Estimates, from a fitted model

For each compound: ML-estimated band-gap energy [electron-volts]; ML-estimated formation energy [eV/atom]; ML-estimated total thermal conductivity [W/(m K)]
Fe0.09Cu0.91O: 1.53 -0.8 4.04
O4Y2Zn: 4.73 -3.3 6.1
PdTa2O6: 2.14 -2.5 7.0
GaSe0.94Te0.06: 2.01 -0.8 9.5
PrAl3CdSeS6: 3.01 -1.5 0.94
BiHgBrO2: 2.61 -1.0 0.81
NiCa3Cs4Cl12: 4.10 -2.3 0.85
F2: 6.13 -0.22 2.33